Output of a DFT surrogate for materials that may not exist (not simulated directly).

Task: estimate the ML-r2SCAN result for RhPtFe₈ScLa (Cmcm).
Answer: plasmonic figure of merit −ε′/ε″ at 633 nm 0.15

Task: estimate the ML-r2SCAN result for Ca2Rh5Zn9 (I4/mmm).
Answer: tensile modulus 127 GPa

Q: What does ML-r2SCAN give for Au₁₁NbSr (C2/m)?
A: The ε_2 at 0.5 eV excluding the intraband (Drude) term is 73.

Task: estimate the ML-r2SCAN+rVV10 result for Np₂UK₂Se₆ (C2/m).
Answer: estimated E_g^dir (with SOC) 0.60 eV